Approximate values from a learned model for real and hypothetical materials

When BaTi on amorphous HfSiO4 is calculated with ML-r²SCAN (remark: a learned potential made the glass; this method failed a lab check), the WF_eff is 3.60 eV.
When HfTi on amorphous HfSiO4 is calculated with ML-r²SCAN (remark: a learned potential made the glass; this method failed a lab check), the WF_eff is 3.94 eV.
We ran ML-r²SCAN on Tl3Mn on amorphous ZrO2 (remark: a learned potential made the glass; this method failed a lab check) and found that its WF_eff is 3.94 eV.
We ran ML-r²SCAN on Ag3Nb on amorphous Al2O3 (remark: a learned potential made the glass; this method failed a lab check) and found that its WF_eff is 4.04 eV.
We ran ML-r²SCAN on FeNi on amorphous HfO2 (remark: a learned potential made the glass; this method failed a lab check) and found that its WF_eff is 4.26 eV.
When AlFe on amorphous SiO2 is calculated with ML-r²SCAN (remark: a learned potential made the glass; this method failed a lab check), the WF_eff is 3.90 eV.
We ran ML-r²SCAN on Mg3Be on amorphous SiO2 (remark: a learned potential made the glass; this method failed a lab check) and found that its WF_eff is 3.38 eV.
When Mo3Au on amorphous HfSiO4 is calculated with ML-r²SCAN (remark: a learned potential made the glass; this method failed a lab check), the WF_eff is 4.36 eV.
When Pb3Tl on amorphous SiO2 is calculated with ML-r²SCAN (remark: a learned potential made the glass; this method failed a lab check), the WF_eff is 3.83 eV.
We ran ML-r²SCAN on MgGa on amorphous ZrO2 (remark: a learned potential made the glass; this method failed a lab check) and found that its WF_eff is 3.56 eV.
We ran ML-r²SCAN on Hf3Rh on amorphous SiO2 (remark: a learned potential made the glass; this method failed a lab check) and found that its WF_eff is 3.70 eV.
We ran ML-r²SCAN on MnTa on amorphous HfSiO4 (remark: a learned potential made the glass; this method failed a lab check) and found that its WF_eff is 4.19 eV.